Estimated by a model fitted to DFT

According to surrogate r2SCAN+rVV10, an I4/mmm K2MgH4 (001)/Pm-3m SrTiO3 (100) junction has a work of separation W_sep of 1.7 J m-2.

At the surrogate r2SCAN+rVV10 level, Pm-3m AuZn(100) on Pnnm CaBr2(100) (remark: this method failed a lab check: work of separation) shows a work of separation W_sep of 0.4 J m-2.

At the surrogate r2SCAN+rVV10 level, a P4/nmm LaCuOS (001)/P-3m1 Sm2O2Se (01-11) junction shows a work of separation W_sep of 1.1 J m-2.

According to surrogate r2SCAN+rVV10, a Fm-3m Al (100)/P42/mnm V8N (100) junction has a work of separation W_sep of 4 J m-2.

According to surrogate r2SCAN+rVV10, a P63/mmc Co (0001)/P4/mmm CoPt (100) junction has a work of separation W_sep of 4.1 J m-2.

According to surrogate r2SCAN+rVV10, AlF3 (10−10) (rhombohedral trifluoride type) covered by NiAl (110) (remark: this method failed a lab check: a work of adhesion's change between two substrates) has a work of separation W_sep of 0.3 J m-2.

At the surrogate r2SCAN+rVV10 level, a P-31m Ta2N (0001)/R-3 NiTiO3 (0001) junction (remark: this method failed a lab check: work of separation) shows a work of separation W_sep of 3.7 J m-2.

According to surrogate r2SCAN+rVV10, a Pm-3m KMgF3 (110)/Cmc21 Sr2Nb2O7 (010) junction has a work of separation W_sep of 0.8 J m-2.